Machine-learning estimates for known or invented materials.

With ML-r²SCAN, we obtain for an isolated Cu solute atom in Ag a heat of solution from its element of 0.42 eV.

Calculations on As₃O₂₄P₆V (R3, #146) with ML-r2SCAN+U yield a shear modulus of 51 GPa.

Calculations on I₄K₂Pb (Cmmm, #65) with ML-HSE yield an electronic permittivity of 3.55.

With ML-GGA-PBEsol, we obtain for Pt₇Rh₉Zn₁₄ (C2/c, #15) a phonon-limited resistivity at 300 K of 12.7 μΩ cm.

Calculations on the C₈H₁₀N₄Se₂(010) surface (C2/c, #15) with ML-r2SCAN+rVV10 yield an ionization energy of 5.29 eV.

With ML-HSE, we obtain for the (001) surface of La6Al3VO16 (P-1) (from the bulk band edges) an ionization energy of 6.39 eV.

With ML-r2SCAN+rVV10, we obtain for melt-quenched amorphous aluminum zirconium potassium boron oxide (Zr/(Al+Zr+K+B) = 0.29, K/(Al+Zr+K+B) = 0.18, B/(Al+Zr+K+B) = 0.14) (remark: a learned potential made the glass) a density of 3.48 g/cm³.

Calculations on the In₀.₇₅Ga₀.₂₅As₀.₅₆₂₅P₀.₄₃₇₅/InAlAs (25% In) heterojunction, pseudomorphic on In₀.₄₃₇₅Ga₀.₅₆₂₅As(110) with ML-HSE06+SOC (remark: this method failed a lab check) yield a hole barrier from the first layer into the second of 0.22 eV.

Calculations on I4/mmm Sr2ZnN2(110) on P42/mnm SnO2(100), fit 2 with ML-r2SCAN+rVV10 with HSE06 band edges yield a valence offset (film less substrate) of 2.90 eV.

Calculations on MgMn2Ga2GeO8 (R-3) with ML-HSE yield a predicted band gap of 2.97 eV.

Calculations on PbO (100) on PtSn₂ (110) with ML-r2SCAN+rVV10 (remark: this method failed a lab check) yield a work of separation of 0.34 J/m².

Calculations on the Nb₃Ca/a-Al₂O₃ interface, with 4.5 interfacial O atoms per nm² with ML-r²SCAN (remark: a learned potential made the glass) yield a unrelaxed work of separation of 2.46 J/m².

With ML-HSE, we obtain for Co on O's site in ThOS (P4/nmm) (remark: further charges may be stable) a transition level above valence band (0/-1) of 1.39 eV.

Calculations on melt-quenched amorphous aluminum boron indium sodium oxide (B/(Al+B+In+Na) = 0.18, In/(Al+B+In+Na) = 0.13, Na/(Al+B+In+Na) = 0.12) with ML-r2SCAN with HSE06's shift (remark: a learned potential made the glass; this method failed a lab check) yield a predicted Tauc gap of 4.39 eV.

With ML-r2SCAN, quasi-harmonic to first order, we obtain for FeLaO₆Te (P6₃22, #182) a mean linear thermal expansion at 300 K by r2SCAN of 4.7 10⁻⁶/K.

Calculations on Ag₃Cu₃Ga₇In₂Os₆ (P4/mmm, #123) with ML-r²SCAN yield a phonon-limited resistivity at 300 K of 24.2 μΩ cm.

Calculations on the FePtZn₂(100) surface (P4/mmm, #123) with ML-r²SCAN yield a work function of 4.23 eV.

Calculations on the Nb₂SbScTe₆(112) surface (I4/mmm, #139) with ML-r2SCAN+rVV10 yield a surface energy of 0.58 J/m2.

With ML-r²SCAN, we obtain for a-SiO₂/(Pb,Sc)Ox/a-HfO₂ (Pb:Sc = 50:50 in the interlayer) (remark: a learned potential made the glass; this method failed a lab check; the HfO2 is largely crystalline) a threshold shift of -0.571 V.

Calculations on Eu₂O₇Tc₂ pyrochlore with ML-HSE yield a predicted band gap of 0.90 eV.

Calculations on the interface between TiN (001) and Ti₂N (111) with ML-r2SCAN+rVV10 (remark: this method failed a lab check) yield a work of separation of 2.58 J/m².

Calculations on Imm2 Cu2SnTe3(101) on Fd-3m Lu2Ti2O7(100) with ML-r2SCAN+rVV10 (remark: this method failed a lab check) yield a work of separation of 0.68 J/m².

Calculations on CSn (P6₂22, #180) with ML-r2SCANh yield an electronic permittivity of 9.3.

With ML-r2SCAN+rVV10 with HSE06 band edges, we obtain for the interface between Hf (0001) and Si₂N₂O (110) an electron barrier of 3.35 eV.

Calculations on monolayer PbI2 on Au(111) with ML-r2SCAN+rVV10 with HSE06 band edges (remark: this method failed a lab check) yield an electron barrier of 0.28 eV.

With ML-r²SCAN, we obtain for Fe₁₁Ga₉Ni (Cmmm, #65) a phonon-limited resistivity at 300 K of 29.2 μΩ cm.

Calculations on Cm InGa3N4(010) [wurtzite (11-20)] on P63/mmc WS2(0001) with ML-r2SCAN+rVV10 with HSE06 band edges yield a valence offset (film less substrate) of -0.43 eV.

With ML-r2SCAN+rVV10, we obtain for BrO₆P₂Pm (P4/mmm, #123) a mean electron mass of 0.74 m_e.

Calculations on the O₆Pd₃PtRb₂(011̄2) surface (R3̄m, #166) (from the bulk band edges) with ML-r²SCAN yield an ionization energy of 3.73 eV.

Calculations on 2L-TiCl₂ with ML-r2SCAN+rVV10 (remark: this method failed a lab check) yield a work of separation of 0.198 J/m².

With ML-r²SCAN, we obtain for the crystalline Cu₃Ni/a-Al₂O₃ interface, with 4.5 interfacial O atoms per nm² (remark: a learned potential made the glass; this method failed a lab check) an effective work function of 6.01 eV.

Calculations on melt-quenched amorphous Se-Ge-As-Si (27 at.% Ge, 18 at.% As and 12 at.% Si, balance Se) with an ML model of a learned potential yield a density of 4.17 g/cm³.